Estimated by a model fitted to DFT

Within ML-predicted r2SCAN+rVV10, R-3 Mo3Te4(01-12) on Fm-3m Co2FeAl(110) is found to have an ideal work of separation (W<sub>sep</sub>) of 1.3 J/m^2.
a bcc Nb (110)/cubic SiGe (110) junction was studied in ML-predicted r2SCAN+rVV10 (remark: this method failed a lab check: work of separation), where its ideal work of separation (W<sub>sep</sub>) equals 3.4 J/m^2.